Estimated by a model fitted to DFT

ML-r²SCAN+rVV10 predicts that tetragonal TaO2(100) with a tetragonal InBi(001) overlayer has a W_sep of 0.66 J m-2.
ML-r²SCAN+rVV10 gives β-Mo2N(100) with a tetragonal Cr5B3(112) overlayer a W_sep of 4.39 J m-2.
ML-r²SCAN+rVV10 gives orthorhombic YSi(001) with a tetragonal TiAl(101) overlayer a W_sep of 2.25 J m-2.
ML-r²SCAN+rVV10 predicts that SiC(110) [F-43m] with a tetragonal Th2N2Te(101) overlayer has a W_sep of 1.18 J m-2.